LaIr2 on Ge(001) by ML-r2SCAN with HSE06 band edges (remark: this method failed a lab check) => electron barrier 0.40 eV
ZrCu₄Si₂ (zirconium copper silicide) (R-3m), (10-14) slab by ML-r²SCAN => adsorption energy of H by r2SCAN -0.52 eV
Ti3Te2Se4 (P3m1) by ML-HSE06+D3 => predicted band gap 0.00 eV
SiS₂(010)/BP(110), fit 3 by ML-r2SCAN+rVV10 (remark: this method failed a lab check) => work of separation 0.18 J/m²
Ti3CSb (P-42m) by ML-r²SCAN => predicted band gap 0.00 eV
glassy arsenic-antimony-tellurium-selenium (45 at.% As, 30 at.% Sb, 20 at.% Te and 5 at.% Se) by ML-r2SCAN+rVV10 (remark: a learned potential made the glass) => density 5.57 g/cm³
SrTm₂PtO₅ (strontium thulium platinum oxide) (P4/mbm) by ML-r²SCAN => mean electron mass 1.12 electron masses
VCrP (vanadium chromium phosphide) (Ima2), (101) slab by ML-RPBE => adsorption energy of N by RPBE -1.58 eV
Ca4Zr2ReRh2O15 (P21/c) by ML-r²SCAN => shear modulus 84 GPa
Tl2GeF6 (P-3m1), (0001) surface by ML-r²SCAN => surface energy 0.13 J/m²
Sc₅Ga₂N₄ (scandium gallium nitride) (Cmce), (100) slab by ML-r²SCAN => adsorption energy of H by r2SCAN -0.76 eV
BaHCl(101) on a Sr₄N₂O(001) (I4/mmm) substrate, fit 2 by ML-r2SCAN+rVV10 with HSE06 band edges => valence offset (film less substrate) -3.00 eV
baddeleyite-type ZrO₂(111) with a Cu₃Au(111) overlayer by ML-r2SCAN+rVV10 with HSE06 band edges => electron barrier 1.46 eV
CsFeF₄ (cesium iron fluoride) (Pbcm) by ML-r2SCAN+U (remark: without LO-TO splitting) => top optical phonon 584 cm⁻¹
interface between TiRe and AlN(000-1) by ML-r2SCAN with HSE06 band edges (remark: this method failed a lab check) => electron barrier 2.40 eV
Y₂Fe₃Si₄ (yttrium iron silicide) (Cmcm) by ML-r²SCAN => energy of formation -0.56 eV per atom